This document contains no calculations or measurements, only machine-learned estimates of what each named method would give. Some random noise has been added.

Estimated binding energy E$_b$ for neutral pair from neutral constituents (positive means attraction) for Se$_\text{Ge}$-Mo$_\text{i}$ in Ge (surrogate hybrid DFT (HSE06)): 1.4 eV.
Turning to the vacancy-centred Be3V cluster in diamond-cubic germanium after capturing one chlorine atom in an interstitial position, the surrogate hybrid DFT (HSE06) trap binding energy (last interstitial only, all species neutral, positive if trapped) amounts to 4.5 eV.
For the binding energy (positive if they attract) (between neutral defects) for the Pd-Bi pair (Pd_i–Bi_Ge) in diamond-cubic Ge, the surrogate hybrid DFT (HSE06) value is 0.5 eV.
The table lists the surrogate hybrid DFT (HSE06) pair binding energy (> 0 is attractive) for neutral pair from neutral constituents for the Ta_Si–Nb_Si complex in Si-I as 3.0 eV.
Next is the Hf-Zn pair (HfSi–ZnGe) in zinc blende SiGe (F-43m, cubic, an ordered alloy), where surrogate hybrid DFT (HSE06) puts the binding energy (positive if they attract) (between neutral defects) at 0.8 eV.
With surrogate hybrid DFT (HSE06), the binding energy E$_b$ for neutral defects (isolated defects minus complex) for a F$_\text{i}$-Mn$_\text{i}$ pair in zinc blende SiGe (F$\bar{4}$3m, #216, ordered alloy structure) is 0.3 eV.
We consider Sc incorporated on the Si sublattice complexed with N incorporated on the Ge sublattice in zinc blende Si0.5Ge0.5 (long-range-ordered alloy), for which the surrogate hybrid DFT (HSE06) E_b (energy cost of separating the pair) for neutral defects is 3.1 eV.
Note that the surrogate hybrid DFT (HSE06) E_b for neutral defects (energy released on pairing) for a tantalum–hydrogen defect pair (Ta_Si–H_i) in Si is 2.14 eV.
The overall cluster binding energy (all species neutral, positive when more stable than the fully separated parts) that surrogate hybrid DFT (HSE06) assigns to the Zn3SbV cluster in diamond cubic Si (Fd-3m) is 7.3 eV.
The surrogate hybrid DFT (HSE06) number for the complex binding energy for neutral defects (> 0 is attractive) of a Mg–H defect pair (Mg(Si)–Hᵢ) in Si is about 1.94 eV.
In surrogate hybrid DFT (HSE06), the trap binding energy (last interstitial only, all species neutral, positive if trapped) associated with an interstitial carbon atom trapped by a vacancy with two Al on neighbouring lattice sites in diamond-cubic Ge (Fd-3m) is 5.3 eV.
When one niobium atom in an interstitial position held at the GeV cluster in diamond cubic silicon (Fd-3m) is treated with surrogate hybrid DFT (HSE06), the incremental binding energy (separate cluster and interstitial minus the combined complex, all neutral) is about 3.1 eV.
The short answer is that the surrogate hybrid DFT (HSE06) Eb (neutral defects, positive means attraction) for a platinum–silver defect pair (Pt_Ge–Ag_Ge) in diamond-cubic Ge is about 0.4 eV.
At the surrogate hybrid DFT (HSE06) level, the binding energy (positive if they attract) (between neutral defects) for C on Ge's site next to Pt on Si's site in zinc-blende SiGe (F-43m, an ordered alloy) is 0.8 eV.
The table lists the surrogate hybrid DFT (HSE06) capture energy (drop in energy on adding one neutral interstitial to the neutral cluster) for an interstitial sulfur atom added to the vacancy-dopant cluster SeV in diamond-cubic Ge as 2.84 eV.
Surrogate hybrid DFT (HSE06) predicts the binding energy (positive if they attract) (between neutral defects) for a complex of interstitial Hf and Nb substituting for Ge in zinc blende SiGe (No. 216, ordered alloy) to be about 1.7 eV.
